Estimates, from a fitted model

# ML-estimated bandgap [electron volts]; ML-estimated fusion temperature [kelvins]
AgBSe2 is 2.78, 929
rhombohedral Bi1.8La0.2Te3 (R-3m, No. 166) is 0.21, 948
Sr0.05Ba0.95O2 is 3.84, 1542
LaAlH6 is 3.19, 1039
Nd2ZrNiO6 is 3.22, 2421
InSb0.21As0.79 is 0.21, 1032
tetragonal Fe0.01O2Ti0.99 (I41/amd, No. 141) is 3.16, 2068
Ba0.15Eu0.85TiO3 is 1.76, 2069
DyCd3N3 is 1.11, 1492
Ga0.02Bi1.98Zr2O7 is 3.03, 1709
CsZn0.1W1.9O6 is 3.26, 1345
SiS0.5Se1.5 is 2.29, 844
Al0.07Ga0.93As is 1.50, 1394
Cs3RbCuSb2Cl12 is 1.33, 637
SbEuO4 is 3.71, 1839
Li0.5GePb1.75Se0.08S3.92 is 1.99, 1014